| crystal | symmetry | functional | room-temperature resistivity [μΩ cm] |
|---|---|---|---|
| Zr4Ga2C | Pbam, orthorhombic | ML-DFT (r2SCAN) | 94 |
| Y3SnB | Pm-3m, cubic | ML-PBEsol + SOC | 78 |
| MoCoN2 | Amm2 | ML-DFT (r2SCAN) | 58 |
| La2ScTi6Ga3 | P-1 | ML-DFT-PBEsol | 182 |
| Ca2AuAl | Amm2 | ML-PBEsol + SOC | 33.5 |
| TaScGe2 | Pnma, orthorhombic | ML-DFT (r2SCAN) | 50 |
| Ba8Y2Mg2NbVSi | P1, triclinic | ML-DFT-PBEsol | 189 |
| ZnGaAg | P4/nmm | ML-DFT (r2SCAN) | 9.8 |